Crystal & Space group & System & Functional & Result \\
\hline
Na3Cu9Pt2W3S6I4 & C2/c & temperature: 300 & ML-r2SCAN+rVV10 & mean lattice thermal conductivity with one isotope of each element at 300 K by the Boltzmann equation in r2SCAN 0.71 W/(m K) \\
BaCaMgSbP & Cmc2$_{1}$ & at 300 K & ML-r2SCAN+rVV10 & isotopically pure lattice thermal conductivity 2.57 W/(m K) \\
YScTeO$_{6}$ & P$\bar{3}$1c & at 300 K & ML-r2SCAN & isotopically pure lattice thermal conductivity 9.2 W/(m K) \\
ordered Sr$_{0.125}$Ca$_{0.875}$S & R$\bar{3}$m & at 300 K & ML-r2SCAN & isotopically pure lattice thermal conductivity 10.1 W/(m K) \\
NaGdSe2 & R-3m & at 300 K & ML-r2SCAN+rVV10 & isotopically pure lattice thermal conductivity 3.9 W/(m K) \\
RuSiSb$_{3}$O$_{11}$ & P$\bar{1}$ & at 300 K & ML-r2SCAN & isotopically pure lattice thermal conductivity 24.2 W/(m K) \\
Al$_{3}$In$_{2}$FeAg$_{6}$O$_{12}$ & C2 & - & ML-r2SCAN & mean lattice thermal conductivity with one isotope of each element at 300 K by the Boltzmann equation in r2SCAN 10.6 W/(m K) \\
La$_{3}$ScO$_{6}$ & Cmc2$_{1}$ & at 300 K & ML-r2SCAN & isotopically pure lattice thermal conductivity 2.92 W/(m K) \\
ThSiC$_{2}$ & Pbca & at 300 K & ML-r2SCAN & isotopically pure lattice thermal conductivity 4.7 W/(m K) \\
TiV$_{4}$Pb$_{2}$O$_{12}$ & P3m1 & at 300 K & ML-r2SCAN+U & isotopically pure lattice thermal conductivity 2.30 W/(m K) \\
cesium monoantimonide & P$\bar{6}$2m & at 300 K & ML-r2SCAN+rVV10 & isotopically pure lattice thermal conductivity 0.46 W/(m K) \\
YSi$_{2}$N$_{3}$ & Pnma & at 300 K & ML-r2SCAN & isotopically pure lattice thermal conductivity 13.2 W/(m K) \\